crystal; symmetry; theory; estimated band gap [eV]
Pt₄Ba₂Ge₅; Cmcm; ML-r²SCAN; 0.00